The following values are all machine-learning estimates of the named functional's results, rather than calculations or measurements. Some random noise has been added.

The surrogate HSE06 data give the binding energy (separated minus paired, all defects neutral) for the nearest-neighbour configuration of substitutional Bi on the O site and one Bi atom in place of a host O atom in rutile TiO2 as 0.6 eV.
When a complex of one Na atom in an interstitial position and substitutional In on the C site at nearest-neighbour separation in diamond is treated with surrogate HSE06, the pair binding energy (energy of the isolated neutral defects minus that of the neutral pair) is 4.2 eV.
Modelling vanadium at an interstitial site paired with Te occupying one O site at nearest-neighbour distance in SnO (P4/nmm) with surrogate HSE06, one finds that the binding energy (separated minus paired, all defects neutral) is -0.99 eV.
Using surrogate HSE06, we find that the neutral-pair binding energy (positive when the pair is more stable than its separate neutral parts) for interstitial N adjacent to the Sb vacancy in GaSb is about 3.43 eV.
